Learned estimates of DFT results (not first-principles results):

- Ag(111) on LaPO4(010) (monazite structure): ML-r²SCAN+rVV10 with HSE06 band edges Schottky barrier to the conduction band 3.60 eV